Machine-learning estimates, not calculations

[ML-estimated HSE06] m-HfO₂, complex of Hf-site Al and Hf-site Be (remark: shallow levels aren't counted): transition level below conduction band (+1/0) = 5.08 eV
[ML-estimated HSE06] beta-Si₃N₄, complex of Si-site Ge and Si-site Re (remark: shallow levels aren't counted): transition level below conduction band (0/-1) = 1.66 eV
[ML-HSE06] quartz (SiO₂) (P3₂21), complex of Si-site P and H at an interstitial site (remark: shallow levels aren't counted): transition level below conduction band (0/-2) = 0.57 eV